Machine-learning estimates, not calculations

formula & case & theory & E_B (neutral) [eV] \\
\hline
GaSb-I & nearest-neighbour pair of N on the Sb sublattice and C substituting for Sb & ML-HSE06 & -0.19 \\